# Estimates from a network trained on simulations for materials that may not exist (not first-principles results)

ML-DFT-r2SCAN run on CuLi2Mg6 in P-62m, no. 189 finished: G = 20.3 GPa